Estimated by a model fitted to DFT

Within ML-predicted r²SCAN+rVV10, Hf2Si(001) (I4/mcm) deposited on Ag2BaGeS4(001) (I-42m) (remark: this method failed a lab check: work of separation) is found to have a work of separation of 3 J/m².

Within ML-predicted r²SCAN+rVV10, TaB2(0001) (P6/mmm) deposited on Co2B(101) (I4/mcm) is found to have a work of separation of 5.31 J/m².

Within ML-predicted r²SCAN+rVV10, GeTe(100) (Fm-3m) deposited on Rb2HgO2(001) (I4/mmm) is found to have a work of separation of 0.24 J/m².

ScN(100) (Fm-3m) deposited on SiC(110) (F-43m) was studied in ML-predicted r²SCAN+rVV10, where its work of separation equals 1.33 J/m².

Within ML-predicted r²SCAN+rVV10, NaAlF4(010) (Cmcm) deposited on KrF2(112) (I4/mmm) is found to have a work of separation of 0.2 J/m².

InTe(100) (Fm-3m) deposited on Li(110) (Im-3m) was studied in ML-predicted r²SCAN+rVV10, where its work of separation equals 1.41 J/m².

Within ML-predicted r²SCAN+rVV10, Re(10-11) (P63/mmc) deposited on Sr3V2O8(0001) (R-3m) (remark: this method failed a lab check: work of separation) is found to have a work of separation of 1.35 J/m².

Ti2GaN(0001) (P63/mmc) deposited on MoP2(111) (Cmc21) was studied in ML-predicted r²SCAN+rVV10, where its work of separation equals 4.44 J/m².

Within ML-predicted r²SCAN+rVV10, I4/mmm NbGa3(001) on P-3m1 Ge2Sb2Te5(0001) (remark: this method failed a lab check: work of separation) is found to have a work of separation of 1.02 J/m².

Ir2Si(001) (Pnma) deposited on BiVO4(001) (Pbcn) was studied in ML-predicted r²SCAN+rVV10 (remark: this method failed a lab check: work of separation), where its work of separation equals 1.41 J/m².

Sn(110) (I41/amd) deposited on TaRu(110) (P4/mmm) was studied in ML-predicted r²SCAN+rVV10, where its work of separation equals 2.87 J/m².

Within ML-predicted r²SCAN+rVV10, Pm-3m HfRu(100) on I4/mmm Bi2O2Se(112) (remark: this method failed a lab check: work of separation) is found to have a work of separation of 3.72 J/m².

Within ML-predicted r²SCAN+rVV10, Li(100) (Im-3m) deposited on V3Si(100) (Pm-3n) is found to have a work of separation of 2.1 J/m².

Within ML-predicted r²SCAN+rVV10, the WSi2(101)–Al(111) interface (remark: this method has passed no lab check, and failed one on pairs that react) is found to have a work of separation of 2.45 J/m².

KMgF3(100) (Pm-3m) deposited on La2O2Te(102) (I4/mmm) was studied in ML-predicted r²SCAN+rVV10, where its work of separation equals 1.01 J/m².

Within ML-predicted r²SCAN+rVV10, MgSe(100) (Fm-3m) deposited on KTaO3(110) (Pm-3m) is found to have a work of separation of 0.92 J/m².

Within ML-predicted r²SCAN+rVV10, P4/mbm Nb3Si2(100) on Fm-3m PrH2(111) is found to have a work of separation of 2.22 J/m².

AuSn(0001) (P63/mmc) deposited on Ti3InN(111) (Pm-3m) was studied in ML-predicted r²SCAN+rVV10, where its work of separation equals 2.64 J/m².

Within ML-predicted r²SCAN+rVV10, P-6m2 WN(10-10) on I4/mmm NbPd3(112) is found to have a work of separation of 2.3 J/m².

Within ML-predicted r²SCAN+rVV10, TiSi2(001) (Cmcm) deposited on Rh(110) (Fm-3m) is found to have a work of separation of 4.9 J/m².

Hf2Te(100) (C2/m) deposited on SiO2(110) (I-42d) was studied in ML-predicted r²SCAN+rVV10 (remark: this method failed a lab check: work of separation), where its work of separation equals 1.84 J/m².

Immm LiC(101) on I-42d CaGeN2(110) was studied in ML-predicted r²SCAN+rVV10, where its work of separation equals 0.74 J/m².

Within ML-predicted r²SCAN+rVV10, P6/mmm NdGa2(0001) on R-3m Bi2Te3(0001) (remark: this method failed a lab check: work of separation) is found to have a work of separation of 1.75 J/m².

Ti3Al(0001) (P63/mmc) deposited on Rb2Te(111) (Fm-3m) was studied in ML-predicted r²SCAN+rVV10 (remark: this method failed a lab check: work of separation), where its work of separation equals 0.96 J/m².

Within ML-predicted r²SCAN+rVV10, F-43m BAs(111)A on Pbcn AlTaO4(001) is found to have a work of separation of 1.59 J/m².

TiAl(001) (P4/mmm) deposited on Ta2C(0001) (P-3m1) was studied in ML-predicted r²SCAN+rVV10, where its work of separation equals 5.37 J/m².

Li2Te(111) (Fm-3m) deposited on La2TiO5(001) (Pnma) was studied in ML-predicted r²SCAN+rVV10, where its work of separation equals 1.05 J/m².

Within ML-predicted r²SCAN+rVV10, Fm-3m LaSb(100) on P4132 Mo3Al2C(100) is found to have a work of separation of 2.28 J/m².

DyH2(111) (Fm-3m) deposited on Co(100) (Fm-3m) was studied in ML-predicted r²SCAN+rVV10, where its work of separation equals 2.49 J/m².

HoAs(100) (Fm-3m) deposited on RbPrSe2(10-14) (R-3m) was studied in ML-predicted r²SCAN+rVV10 (remark: this method failed a lab check: work of separation), where its work of separation equals 0.71 J/m².

P42/mnm MoO2(101) on Cmce Ga(001) was studied in ML-predicted r²SCAN+rVV10, where its work of separation equals 1.33 J/m².

Ir3Si(101) (I4/mcm) deposited on TeO3(01-12) (R-3c) was studied in ML-predicted r²SCAN+rVV10 (remark: this method failed a lab check: work of separation), where its work of separation equals 3.15 J/m².